CsLiSO4 (P21/c) was studied in ML-r²SCAN, where its G-modulus equals 12.3 GPa.

Within ML-r²SCAN, Sr3In3Al2 (Cmcm) is found to have a G-modulus of 27.1 GPa.

Within ML-r2SCAN+rVV10, In(101) on SnO(001) (litharge structure) (remark: this method failed a lab check) is found to have a work of separation of 0.42 J m⁻².

Within ML-r2SCAN+rVV10 with HSE06 band edges, the Se_i defect in ordered CdSe0.75S0.25 (P-1) (under the most favorable growth conditions for the defect) (remark: further charges may be stable) is found to have a defect formation energy E^f for a mid-gap Fermi level of 1.37 eV.

Bi6MgO7(PO4)2 (C2) was studied in ML-r²SCAN, where its compression modulus equals 56 GPa.

P-3m1 Co2AlSi2 (01-11) on I4/mmm La2O2Te (103) was studied in ML-r2SCAN+rVV10 (remark: this method failed a lab check), where its work of separation equals 1.21 J m⁻².

Within ML-r²SCAN, Zr2Zn6CrTe3 (C2/m) is found to have a free-carrier plasma frequency of 2.22 eV.

Nb in Ru at 800 K was studied in ML-r²SCAN, where its grain boundary segregation free energy equals -0.32 eV.

Within ML-r2SCAN+U, the V_O⁰ defect in B2CoHfO6 (P21/c) (μ_O at the O-rich limit) is found to have a formation enthalpy of 6.61 eV.

Within ML-r2SCAN+U, GdRhTiO5 (Pbam) is found to have a G-modulus of 74 GPa.

La3In4Ga2 (C2/m) was studied in ML-r²SCAN, where its compression modulus equals 60 GPa.

a-Ge–Sb–Se (23 at.% Ge, 21 at.% Sb and 56 at.% Se) was studied in ML-HSE (remark: a learned potential made the glass), where its estimated E_g excluding tail states equals 1.88 eV.

Within ML-HSE06+SOC, the Ge/AlxGa1−xAs (x = 0.125) interface, coherently strained to (001)-oriented GaP (remark: this method failed a lab check) is found to have a hole barrier from Ge into Al0.125Ga0.875As of 0.71 eV.

Within ML-HSE, the N_C defect in PbC2NH8I2Br (P1) (remark: further charges may be stable) is found to have a transition level ε(0/-1) measured from the VBM of 0.59 eV.

Within ML-HSE06+SOC, the AlP1−xSbx (x = 0.3125)/Si1−xGex (x = 0.25) interface, coherently strained to (110)-oriented Ge (remark: this method failed a lab check) is found to have an electron barrier from AlP0.6875Sb0.3125 into Si0.75Ge0.25 of -0.12 eV.

GdMo12H12 (Cc) was studied in ML-r²SCAN, where its formation energy from the elements equals -0.08 eV per atom.

CdSe0.3125Te0.6875/InSb on InAs0.3125Sb0.6875(001) was studied in ML-HSE06+SOC (remark: this method failed a lab check), where its hole barrier from CdSe0.3125Te0.6875 into InSb equals -0.87 eV.

TaNb2 (P4/mmm) was studied in ML-r²SCAN, where its estimated bandgap equals 0.00 eV.

The V_S⁰ defect in Tl2PtS2 (Pbam) (μ_S at the S-rich limit) was studied in ML-r²SCAN, where its formation enthalpy equals 1.86 eV.

Ba diffusing interstitially in Ba7BeSn12O32 (Cm) (ion charge: 2, path: the easiest) was studied in ML-HSE06 on a learned potential's paths, where its migration barrier equals 1.24 eV.

Within ML-r2SCAN+rVV10, a-B0.5C0.177N0.323:H (38 at.% H, density 2.002 g/cm³) (remark: a learned potential made the glass) is found to have an E_form of -0.34 eV per atom.

Within ML-r2SCAN+U+rVV10, NaKCoBr4 (P21/m) is found to have an estimated bandgap of 3.26 eV.

Within ML-r²SCAN, VRhIrZn (P4mm) is found to have a G-modulus of 94 GPa.

Within ML-r²SCAN, the (110) surface of SrAu3Sb (Cmcm) is found to have a surface energy per unit area of 0.58 J m⁻².